A fitted model's guesses for materials that may not exist:

Sb in Mo at 500 K by ML-r²SCAN -> free energy change per solute atom on segregation from the bulk to grain boundaries -1.2 eV
Re in Mo at 400 K by ML-r²SCAN -> free energy change per solute atom on segregation from the bulk to grain boundaries -0.4 eV
β-(AlxGa1−x)2O3 (x = 0.375)/β-(AlxGa1−x)2O3 (x = 0.75) heterostructure, coherently strained to (010)-oriented β-AlGaO3 by an ML model of a dielectric-dependent hybrid + SOC (remark: this method failed a lab check) -> band offset VBM(first layer) − VBM(second layer) 0.2 eV
K3NaZr3Ag2F18 (space group P-1) by ML-r²SCAN -> low-frequency dielectric constant 8